Machine-learning estimates, not calculations

At the ML-estimated r2SCAN+rVV10 level, hexagonal YSi₂(112̄0) covered by Co₂B(110) shows a work of separation W_sep of 4.21 J m⁻².

At the ML-estimated r2SCAN+rVV10 level, MgPd(100) covered by Ga(111) shows a work of separation W_sep of 3.01 J m⁻².

According to ML-estimated r2SCAN+rVV10, Im-3m Mo(100) on P6/mmm SrPd5(10-10) has a work of separation W_sep of 4.53 J m⁻².

At the ML-estimated r2SCAN+rVV10 level, SrSb₂O₆(112̄0) covered by β-Co(100) (remark: this method failed a lab check: work of separation) shows a work of separation W_sep of 2.33 J m⁻².

According to ML-estimated r2SCAN+rVV10, Ti(0001) on top of TaN-ended ε-Fe2N-structured Ta₂N(101̄1) (remark: this method has passed no lab check, and failed one on pairs that react) has a work of separation W_sep of 4.56 J m⁻².

According to ML-estimated r2SCAN+rVV10, TbMg(100) covered by V₃Si(100) has a work of separation W_sep of 2.97 J m⁻².

At the ML-estimated r2SCAN+rVV10 level, IrGe₄(0001) covered by Nd(0001) shows a work of separation W_sep of 3.09 J m⁻².

According to ML-estimated r2SCAN+rVV10, Ag(111) covered by LaNi₂(111) has a work of separation W_sep of 2.07 J m⁻².

According to ML-estimated r2SCAN+rVV10, HfN(100) covered by Mg(101̄1) has a work of separation W_sep of 1.31 J m⁻².

At the ML-estimated r2SCAN+rVV10 level, HoRh(110) covered by TiB₂(101̄1) shows a work of separation W_sep of 3.32 J m⁻².

At the ML-estimated r2SCAN+rVV10 level, ZnO₂H₂(001) covered by NbGa₃(101) (remark: this method failed a lab check: work of separation) shows a work of separation W_sep of 1.35 J m⁻².

At the ML-estimated r2SCAN+rVV10 level, YPO₄(110) covered by WC(112̄0) (remark: this method failed a lab check: work of separation) shows a work of separation W_sep of 1.93 J m⁻².

According to ML-estimated r2SCAN+rVV10, Pm-3m ScRh3(111) on P3121 GaAsO4(01-12) (remark: this method failed a lab check: work of separation) has a work of separation W_sep of 2.02 J m⁻².

At the ML-estimated r2SCAN+rVV10 level, Ho₂O₂Se(011̄1) covered by V₆Si₅(110) (remark: this method failed a lab check: work of separation) shows a work of separation W_sep of 1.57 J m⁻².

At the ML-estimated r2SCAN+rVV10 level, SiO₂(100) [I4̄2d] covered by RuSi(100) shows a work of separation W_sep of 2.11 J m⁻².

According to ML-estimated r2SCAN+rVV10, Cmc21 WP2(111) on Pm-3m YbHg(111) has a work of separation W_sep of 2.32 J m⁻².